Surrogate-model predictions

According to ML-predicted HSE06, a pair made of Zn at the Al position and Ni at an interstitial site in α-alumina in R-3c has an E_b (energy released on pairing) for (Zn_Al-Ni_i)^- from Zn_Al^- + Ni_i^0 of 0.39 eV.
According to estimated HSE06, Ca on Ga's site next to interstitial Ni in wurtzite GaN in P63mc has an E_b (energy released on pairing) for (Ca_Ga-Ni_i)^0 from Ca_Ga^- + Ni_i^+ of 0.9 eV.
According to surrogate HSE06, O on Ga's site next to interstitial O in beta-Ga2O3 in C2/m has an E_b (energy released on pairing) for neutral defects of 2.04 eV.
At the surrogate HSE06 level, a pair made of Mg at the In position and O at an interstitial site in zinc blende indium phosphide in F-43m shows an E_b (energy released on pairing) for (Mg_In-O_i)^- from Mg_In^- + O_i^0 of 0.32 eV.